Compound; Functional; Unrelaxed work of separation [J/m²]
1L SnO/Cu(111); ML-r2SCAN+rVV10; 1.25
1L ZrS2/NiAl(110); ML-r2SCAN+rVV10; 0.89
1L SnO/Sb(01-12); ML-r2SCAN+rVV10; 0.30
1L ZrS2/Re(0001); ML-r2SCAN+rVV10; 1.76